At the ML-HSE06 with spin–orbit coupling level, the interface of GeSn (9.375% Sn) with Si0.6875Ge0.28125Sn0.03125 on a (001) InP substrate (remark: this method failed a lab check) shows a band offset CBM(Si0.6875Ge0.28125Sn0.03125) − CBM(Ge0.90625Sn0.09375) of -0.14 eV.
According to ML-HSE06 with spin–orbit coupling, Al0.5625Ga0.4375As0.3125Sb0.6875/In0.0625Al0.9375As on InAs(001) (remark: this method failed a lab check) has a band offset CBM(In0.0625Al0.9375As) − CBM(Al0.5625Ga0.4375As0.3125Sb0.6875) of -0.36 eV.
At the ML-HSE06 with spin–orbit coupling level, In0.5Al0.1875Ga0.3125As/InP on InAs0.6875P0.3125(001) (remark: this method failed a lab check) shows a band offset CBM(InP) − CBM(In0.5Al0.1875Ga0.3125As) of 0.18 eV.
According to ML-HSE06 with spin–orbit coupling, In0.875Ga0.125As/MgS0.9375Se0.0625 on MgS0.9375Te0.0625(110) (remark: this method failed a lab check) has a band offset CBM(MgS0.9375Se0.0625) − CBM(In0.875Ga0.125As) of 1.11 eV.
According to ML-HSE06 with spin–orbit coupling, CdS0.8125Se0.1875/InAs on InP(001) (remark: this method failed a lab check) has a band offset CBM(InAs) − CBM(CdS0.8125Se0.1875) of -0.25 eV.
At the ML-HSE06 with spin–orbit coupling level, the interface of GaAsSb (43.75% Sb) with Si on a (001) Si substrate (remark: this method failed a lab check) shows a band offset CBM(Si) − CBM(GaAs0.5625Sb0.4375) of -0.38 eV.
At the ML-HSE06 with spin–orbit coupling level, the interface of In0.625Al0.25Ga0.125As with InAlP (56.25% In) on a (001) In0.4375Ga0.5625As substrate (remark: this method failed a lab check) shows a band offset CBM(In0.5625Al0.4375P) − CBM(In0.625Al0.25Ga0.125As) of 0.48 eV.
At the ML-HSE06 with spin–orbit coupling level, the interface of GaAs with MgSSe (12.5% Se) on a (001) GaAs substrate (remark: this method failed a lab check) shows a band offset CBM(MgS0.875Se0.125) − CBM(GaAs) of 0.50 eV.
At the ML-HSE06 with spin–orbit coupling level, the interface of In0.25Ga0.75As0.1875Sb0.8125 with In0.5Al0.5As0.25P0.75 on a (001) InP0.625Sb0.375 substrate (remark: this method failed a lab check) shows a band offset CBM(In0.5Al0.5As0.25P0.75) − CBM(In0.25Ga0.75As0.1875Sb0.8125) of 0.19 eV.
At the ML-HSE06 with spin–orbit coupling level, the interface of InAsP (31.25% P) with CdMgS (75% Cd) on a (001) In0.8125Al0.1875As substrate (remark: this method failed a lab check) shows a band offset CBM(Cd0.75Mg0.25S) − CBM(InAs0.6875P0.3125) of 0.44 eV.
At the ML-HSE06 with spin–orbit coupling level, the interface of AlGaAs (50% Al) with Al0.875Ga0.125As0.875P0.0625Sb0.0625 on a (001) Ge substrate (remark: this method failed a lab check) shows a band offset CBM(Al0.875Ga0.125As0.875P0.0625Sb0.0625) − CBM(Al0.5Ga0.5As) of -0.23 eV.
At the ML-HSE06 with spin–orbit coupling level, In0.5625Ga0.4375P/Al0.8125Ga0.1875As0.125P0.875 on GaAs(001) (remark: this method failed a lab check) shows a band offset CBM(Al0.8125Ga0.1875As0.125P0.875) − CBM(In0.5625Ga0.4375P) of -0.28 eV.
At the ML-HSE06 with spin–orbit coupling level, the interface of AlAs with GaAsP (37.5% P) on a (110) InAs substrate (remark: this method failed a lab check) shows a band offset CBM(GaAs0.625P0.375) − CBM(AlAs) of -0.63 eV.
According to ML-HSE06 with spin–orbit coupling, the interface of InP with Al0.0625Ga0.9375As0.5625Sb0.4375 on a (001) InP substrate (remark: this method failed a lab check) has a band offset CBM(Al0.0625Ga0.9375As0.5625Sb0.4375) − CBM(InP) of 0.16 eV.
At the ML-HSE06 with spin–orbit coupling level, the interface of MgSSe (6.25% Se) with SiGe (46.875% Ge) on a (110) Si0.03125Ge0.96875 substrate (remark: this method failed a lab check) shows a band offset CBM(Si0.53125Ge0.46875) − CBM(MgS0.9375Se0.0625) of -0.53 eV.
At the ML-HSE06 with spin–orbit coupling level, the interface of Al0.6875Ga0.3125As0.375P0.625 with GaAsP (12.5% P) on a (001) GaAs substrate (remark: this method failed a lab check) shows a band offset CBM(GaAs0.875P0.125) − CBM(Al0.6875Ga0.3125As0.375P0.625) of 0.10 eV.
At the ML-HSE06 with spin–orbit coupling level, the interface of InAlAs (56.25% In) with CdTe on a (001) In0.3125Ga0.6875Sb substrate (remark: this method failed a lab check) shows a band offset CBM(CdTe) − CBM(In0.5625Al0.4375As) of 0.56 eV.
According to ML-HSE06 with spin–orbit coupling, Zn0.8125Mg0.1875Se0.0625Te0.9375/In0.4375Al0.5625As on AlP0.3125Sb0.6875(001) (remark: this method failed a lab check) has a band offset CBM(In0.4375Al0.5625As) − CBM(Zn0.8125Mg0.1875Se0.0625Te0.9375) of -0.75 eV.
According to ML-HSE06 with spin–orbit coupling, the interface of InAlN (25% In) with HgO on a (10−10) GaN substrate (remark: this method failed a lab check) has a band offset CBM(HgO) − CBM(In0.25Al0.75N) of -1.13 eV.
At the ML-HSE06 with spin–orbit coupling level, the interface of GaAs with AlAsSb (68.75% Sb) on a (001) InP substrate (remark: this method failed a lab check) shows a band offset CBM(AlAs0.3125Sb0.6875) − CBM(GaAs) of 0.64 eV.
According to ML-HSE06 with spin–orbit coupling, the interface of InAsP (18.75% P) with InGaAs (93.75% In) on a (110) InAs substrate (remark: this method failed a lab check) has a band offset CBM(In0.9375Ga0.0625As) − CBM(InAs0.8125P0.1875) of -0.08 eV.
According to ML-HSE06 with spin–orbit coupling, the interface of AlAsSb (6.25% Sb) with In0.625Al0.25Ga0.125As0.8125P0.1875 on a (001) In0.3125Ga0.6875As substrate (remark: this method failed a lab check) has a band offset CBM(In0.625Al0.25Ga0.125As0.8125P0.1875) − CBM(AlAs0.9375Sb0.0625) of -0.33 eV.
At the ML-HSE06 with spin–orbit coupling level, the interface of Al0.4375Ga0.5625As0.4375P0.5625 with Al0.9375Ga0.0625As0.8125P0.1875 on a (110) GaAs0.125P0.875 substrate (remark: this method failed a lab check) shows a band offset CBM(Al0.9375Ga0.0625As0.8125P0.1875) − CBM(Al0.4375Ga0.5625As0.4375P0.5625) of -0.31 eV.
According to ML-HSE06 with spin–orbit coupling, GaAs0.1875Sb0.8125/In0.1875Al0.75Ga0.0625As on Ge(110) (remark: this method failed a lab check) has a band offset CBM(In0.1875Al0.75Ga0.0625As) − CBM(GaAs0.1875Sb0.8125) of 0.11 eV.